Calculated results with some random noise added

Crystal & System & Theory & Remark & Result \\
\hline
hexagonal GaN & one C atom in place of a host Ga atom immediately neighbouring Al on the Ga sublattice & approximate HSE06 & - & binding energy (positive if they attract) (between neutral defects) 0.24 eV \\
cubic In2O3 & F at an interstitial site directly beside one Mg atom in place of a host In atom & approximate HSE06 & Mg_In–F_i(0) can rearrange into a lower defect; Mg_In–F_i can rearrange into a lower defect; F_i can rearrange into a lower defect & binding energy (positive if they attract) (Mg_In(0) + F_i(0) → Mg_In–F_i(0)) 0.1 eV \\